Estimated by a model fitted to DFT

crystal; case; method; remark; E(+1/0) − E_VBM [eV]
monoclinic HfO2; complex of a single Y atom replacing Hf and the Si_O substitutional defect at nearest-neighbour separation; ML-predicted HSE06; shallow levels aren't counted; 3.17